Estimates from a network trained on simulations for materials that may not exist (not simulated directly).

ML-r2SCAN+rVV10 with HSE06 band edges predicts that the interface between rhodium (111) and zinc oxide (10−10) has a barrier height ΦBn of 0.47 eV. ML-r2SCAN+rVV10 with HSE06 band edges gives the interface between lead (111) and potassium chloride (110) a barrier height ΦBn of 2.77 eV.